Machine-learning estimates, not calculations

Compound & Space group & Case & Theory & Result \\
\hline
zinc-blende SiGe & F-43m & vacancy of Ge next to interstitial C, an ordered alloy & surrogate HSE06 & energy lowering upon pairing, v_Ge(0) + C_i(+1) → v_Ge–C_i(+1) 3.06 eV \\
4H-SiC & P63mc & Hf_Si-Mg_C pair & surrogate HSE06 & complex binding energy for total charge +1 0.81 eV \\